NbSnCoO₆ (space group No. 4), (102) slab by ML-DFT (r2SCAN) -> valence band maximum below the vacuum level 6.99 eV
Sr2BaO3 (space group P-3m1), (0001) surface by ML-DFT (r2SCAN) -> valence band maximum below the vacuum level 2.75 eV
Na₂Se₂ (space group No. 194), (101̄0) slab by ML-DFT (r2SCAN) -> valence band maximum below the vacuum level 3.58 eV
Na₃AsS₄ (space group No. 114), (101) slab by ML-DFT (r2SCAN) -> valence band maximum below the vacuum level 4.81 eV